Task: estimate the ML-DFT-HSE06 result for the (101) surface of MgScCrS4 in Imma (from the bulk band edges).
Answer: ionization energy 5.6 eV

Task: estimate the ML-DFT-HSE06 result for a (001)-oriented Ba2HfOS3 surface in Immm (from the bulk band edges).
Answer: ionization energy 4.9 eV

Task: estimate the ML-DFT-HSE06 result for a (001)-oriented Tl2SiTe4 surface in Pnma (from the bulk band edges).
Answer: ionization energy 4.9 eV

Q: What does ML-DFT-r2SCAN give for a (10-11)-oriented InSnTaS6 surface in P312 (from the bulk band edges)?
A: The ionization energy is 6.6 eV.

Q: What does ML-r2SCAN+rVV10 give for a (0001)-oriented K3Y2Cl9 surface in R-3c (from the bulk band edges)?
A: The ionization energy is 7.5 eV.

Task: estimate the ML-DFT-r2SCAN result for a (111)-oriented spinel MgSc2S4 surface (from the bulk band edges).
Answer: ionization energy 5.4 eV

Q: What does ML-DFT-HSE06 give for a (20-1)-oriented Fe2RhCl8 surface in Cm (from the bulk band edges)?
A: The ionization energy is 7.9 eV.

Q: What does ML-DFT-HSE06 give for a (10-14)-oriented C10H11BrO3 surface in R-3 (from the bulk band edges)?
A: The ionization energy is 6.4 eV.

Task: estimate the ML-DFT-HSE06 result for the (001) surface of NdInS3 in Pnma (from the bulk band edges) (remark: 4f levels left out).
Answer: ionization energy 6.7 eV

Q: What does ML-r2SCAN+U give for a (10-10)-oriented PbNi2(PO4)2 surface in R-3 (from the bulk band edges)?
A: The ionization energy is 7.3 eV.

Q: What does ML-DFT-HSE06 give for a (110)-oriented B2 BaTe surface (from the bulk band edges)?
A: The ionization energy is 4.1 eV.

Task: estimate the ML-r2SCAN+U+rVV10 result for a (113)-oriented NiTc2O8 surface in C2/m (from the bulk band edges).
Answer: ionization energy 8.6 eV

Q: What does ML-r2SCAN+rVV10 give for the (11-1) surface of Lu2HgSiO6 in C2/c (from the bulk band edges)?
A: The ionization energy is 6.5 eV.

Q: What does ML-DFT-HSE06 give for a (101)-oriented Fe2MoO4 surface in C2/m (from the bulk band edges)?
A: The ionization energy is 4.7 eV.

Q: What does ML-DFT-HSE06 give for a (201)-oriented K2Th2Se5 surface in Cmce (from the bulk band edges)?
A: The ionization energy is 5.0 eV.

Q: What does ML-DFT-r2SCAN give for the (031) surface of CuCdAlS3 in C222 (from the bulk band edges)?
A: The ionization energy is 5.4 eV.

Q: What does ML-r2SCAN+U give for the (001) surface of Ca3Mo2S8(SeS3) in P-1 (from the bulk band edges)?
A: The ionization energy is 5.9 eV.

Task: estimate the ML-DFT-HSE06 result for a (001)-oriented HgV2O6 surface in Pbca (from the bulk band edges).
Answer: ionization energy 8.4 eV

Q: What does ML-DFT-HSE06 give for a (311)-oriented BaBi2O4 surface in Fd-3m (from the bulk band edges)?
A: The ionization energy is 4.8 eV.

Q: What does ML-DFT-HSE06 give for the (001) surface of Ca2MnAl2Ge3O12(OH) in P21/m (from the bulk band edges)?
A: The ionization energy is 6.9 eV.

Q: What does ML-DFT-r2SCAN give for a (2-1-12)-oriented YPtAsO6 surface in P-31c (from the bulk band edges)?
A: The ionization energy is 6.8 eV.

Task: estimate the ML-DFT-HSE06 result for a (011)-oriented AgZnHgF6 surface in C2/c (from the bulk band edges).
Answer: ionization energy 8.8 eV

Task: estimate the ML-DFT-HSE06 result for a (011)-oriented PbTm2Se4 surface in Pnma (from the bulk band edges) (remark: 4f levels left out).
Answer: ionization energy 6.1 eV

Q: What does ML-DFT-HSE06 give for the (01-2) surface of Be22Zn6S13O13 in P1 (from the bulk band edges)?
A: The ionization energy is 5.1 eV.